Estimates, from a fitted model

Columns: ML-estimated band gap [electron-volts]; ML-estimated Young's modulus E [GPa]; ML-estimated formation energy [eV/atom]; ML-estimated volume per atom [Å³/atom]
AsRhO4 is 1.91 164 -1.19 11.08
Ba0.43Ge0.57Se is 1.72 45.3 -1.16 29.1
LiScP4O12 is 7.17 81 -2.74 12.65
RbTmTe2 is 2.44 45.6 -1.55 36.0
Cd0.5Hg0.5Te is 0.38 38.0 -0.32 33.8
Ge0.92Ti0.08O2 is 4.36 142 -2.02 12.00
Al0.9Mn0.1N is 5.06 278 -1.56 10.83
ErSbPt is 0.12 145 -1.27 22.9
CsYS2 is 3.89 69 -2.17 28.8
CaMnGe1.95Si0.05O6 is 3.49 121 -2.36 12.35
Pb0.75Tl0.25Te0.55Se0.35S0.1 is 0.37 43.4 -0.37 31.5
Fe0.9Co0.1Si2 is 0.61 284 -0.34 12.52
Pb0.8Sr0.2S is 1.19 71 -0.89 26.4
K3Na3Re2F12 is 2.62 42.5 -2.71 15.37
Cs2NiSn3S8 is 1.84 35.3 -0.79 27.7
P2PtO6 is 3.11 55 -1.90 13.43
K4SnS4 is 2.87 21.3 -1.27 30.4
Rb2BaTa2Se11 is 1.60 26.2 -0.98 30.1
MnC1.95S0.05N2 is 4.06 36.7 0.04 15.97
Li2SiTeO6 is 5.12 162 -2.19 10.00
Zn2SiGeAs4 is 1.48 106 -0.23 22.0
LiP2 is 1.90 63 -0.48 18.10
Rb2BeC4O8 is 4.54 41.8 -1.78 13.96
Cs2AgBi0.9Sb0.1Br6 is 2.14 23.2 -1.26 36.2
NiS0.74Se1.26 is 0.21 116 -0.38 16.96
Li0.9Zn0.27Ge1.73Ga0.1N3 is 3.62 207 -0.52 11.30
Al0.02In0.98P is 1.43 85 -0.36 25.3
Si0.05Sn0.95Se (Pnma, no. 62) is 0.90 43.3 -0.44 26.7
PdSn2O4 (Pbam, no. 55) is 1.83 148 -1.62 13.06
BaRb4(BO3)2 is 4.52 35.9 -2.43 18.55
Cs2AgAsSe4 is 1.56 18.5 -0.70 34.4
InAlMg0.97Fe0.03O4 is 3.91 208 -2.78 10.95